Surrogate-model predictions for known or invented materials (not calculations)

Within ML-r²SCAN+rVV10 with HSE06 band edges, Fm-3m TiC(100) on P-3m1 CaMg2Sb2(0001), fit 2 (remark: this method failed a lab check) is found to have an n-type barrier height of 1.09 eV.
Within ML-r²SCAN+rVV10, amorphous Hf28Sb39Te33 (remark: a learned potential made the glass) is found to have a density ρ of 7.78 g cm⁻³.
Within ML-DFT-r2SCAN, Mg9Sc7Ag4PdAu [Cmmm] is found to have a K$_0$ of 65 GPa.
Within ML-DFT-r2SCAN, the (110) surface plane of orthorhombic MgIn$_2$GeN$_4$ [Pmn2$_1$, orthorhombic] is found to have a CH$_3$ adsorption energy (r2SCAN) of 0.11 eV.
Within ML-DFT-HSE06, amorphous Y61S39 oxide (remark: a learned potential made the glass) is found to have a predicted bandgap with tail states of 5.53 eV.
a-Sc$_2$O$_3$-SrO (37.4 mol% SrO, balance Sc$_2$O$_3$) was studied in ML-r²SCAN with HSE06's shift (remark: a learned potential made the glass; this method failed a lab check), where its predicted optical band gap E$_g$ from the Tauc plot equals 5.29 eV.
Within ML-r²SCAN with HSE06 band edges, a substitutional platinum impurity at the zinc site in orthorhombic Zn$_2$TaN$_3$ [Cmc2$_1$, orthorhombic] (remark: further charges may be stable) is found to have a (-/0) CTL above the VBM of 2.03 eV.
Within ML-HSE06 + spin-orbit coupling, In$_{0.0625}$Al$_{0.9375}$P/Al$_{0.6875}$Ga$_{0.3125}$As$_{0.9375}$P$_{0.0625}$ (substrate: GaP(110)) (remark: this method failed a lab check) is found to have a CBO (Al$_{0.6875}$Ga$_{0.3125}$As$_{0.9375}$P$_{0.0625}$ − In$_{0.0625}$Al$_{0.9375}$P) of 0.09 eV.
Within ML-DFT-HSE06, monoclinic LiInW$_2$O$_8$ (lithium indium tungstate) [C2/c, monoclinic] is found to have an ion-clamped dielectric constant of 4.16.
Within an ML model of a calculation of effective masses (r²SCAN on HSE06's structure, without spin-orbit coupling), hexagonal Be$_2$AlCN [P6$_3$cm, hexagonal] is found to have a ⟨m$_h$*⟩ of 0.88 mₑ.
Within ML-r²SCAN+rVV10, a-Te$_{50}$Se$_{38}$Si$_{12}$ (remark: a learned potential made the glass) is found to have a Young's modulus (Y) of 15.8 GPa.
Within ML-r²SCAN+rVV10 with HSE06 band edges, Fm-3m TbAs(100) on C2/c Nb2O5(100) (remark: this method failed a lab check; 4f levels left out) is found to have an n-type barrier height of 0.24 eV.
tetragonal SnSi$_2$O$_4$ [I4$_1$/a, tetragonal] was studied in ML-DFT-HSE06, where its predicted bandgap energy equals 2.89 eV.
Within ML-DFT-r2SCAN, rhombohedral Ca$_4$IrO$_6$ [R-3c, rhombohedral] is found to have a predicted bandgap energy of 0.12 eV.
Within ML-r²SCAN+rVV10 with HSE06 band edges, I4/mmm Ba3In2O6(001) on Cm InGa3N4(010) [wurtzite (11-20)] is found to have a VBO (Ba$_3$In$_2$O$_6$ − InGa$_3$N$_4$) of -1.07 eV.
The (11-20) surface plane of hexagonal OsSb [P6$_3$/mmc, hexagonal] was studied in ML-DFT-r2SCAN, where its γ$_{surf}$ equals 1.20 J m⁻².
Within ML-r²SCAN+U, orthorhombic Zn$_4$MgO$_5$ [Pmn2$_1$, orthorhombic] is found to have a shear modulus of 42.2 GPa.
hexagonal Ca$_4$Hf$_2$SeS$_7$ [P-6, hexagonal] was studied in ML-r²SCAN+rVV10, where its hole effective mass m$_h$* equals 1.04 mₑ.
ScGa3S6 [R32] was studied in ML-r²SCAN and r²SCAN+rVV10, where its ion-clamped dielectric constant equals 5.44.
Within ML-DFT-r2SCAN, tetragonal YAu$_5$Pt$_8$ [I-4, tetragonal] is found to have a plasma energy of 3.21 eV.
Ta2NbCo9 [P2/c] was studied in ML-DFT-r2SCAN, where its formation enthalpy equals -0.06 eV atom⁻¹.
amorphous Y$_2$O$_3$/Al$_2$O$_3$-doped HfO$_2$ (9.9 mol% Y$_2$O$_3$ and 6.4 mol% Al$_2$O$_3$) was studied in ML-r²SCAN with HSE06's shift (remark: a learned potential made the glass; this method failed a lab check), where its predicted optical band gap E$_g$ from the Tauc plot equals 5.54 eV.
Within ML-DFT-HSE06, orthorhombic Cs$_4$KVWO$_4$F$_8$ [Pmm2, orthorhombic] is found to have a predicted bandgap energy of 4.81 eV.
Within ML-r²SCAN with HSE06 band edges, 6H-SiC(0001) contacted by VSi$_2$ (remark: this method failed a lab check) is found to have an n-type barrier height of 1.21 eV.
monoclinic Ac$_2$CoSi$_4$Ir$_{10}$Rh [P2$_1$/c, monoclinic] was studied in ML-DFT-r2SCAN, where its formation enthalpy equals -0.69 eV atom⁻¹.
Within ML-r²SCAN+rVV10, Cu(001)/Zr-terminated SrZrO$_3$(101) (remark: this method failed a lab check) is found to have a work of separation W$_{sep}$ of 1.32 J m⁻².
Within ML-DFT-r2SCAN, a pair of Zn_Sb and Sb_Zn antisite defects in cubic Sb$_3$Zn$_7$ [Im-3m, cubic] (charge: 0) is found to have a swap energy ΔE$_{swap}$ for two nearby atoms of 0.75 eV.
Within ML-r²SCAN+rVV10, orthorhombic P$_4$Br$_3$N$_4$ClF$_4$ [Cmc2$_1$, orthorhombic] is found to have a K$_0$ of 12.1 GPa.
a film of a-Ga$_{0.7}$Hf$_{0.3}$O$_{1.65}$ on 1L-MoSe$_2$ was studied in ML-r²SCAN with hybrid band edges (remark: a learned potential made the glass; this method failed a lab check), where its conduction band offset (Ga$_{0.7}$Hf$_{0.3}$O$_{1.65}$ relative to MoSe$_2$) equals 0.50 eV.
cubic MgSe (magnesium selenide) [F-43m, cubic] was studied in ML-r²SCAN+rVV10, where its isotope-pure κ$_{ph}$ at T = 300 K, averaged over directions (BTE, r2SCAN) equals 29.3 W/m-K.
Within ML-r²SCAN+rVV10, Pnma P2O5(100) on P-3m1 MgAl2C2(0001) (remark: this method failed a lab check) is found to have a work of separation W$_{sep}$ of 0.24 J m⁻².
a-Si$_{0.77}$Sr$_{0.23}$O$_{0.98}$N$_{0.53}$ was studied in ML-DFT-r2SCAN (remark: a learned potential made the glass), where its energy of formation equals -2.31 eV atom⁻¹.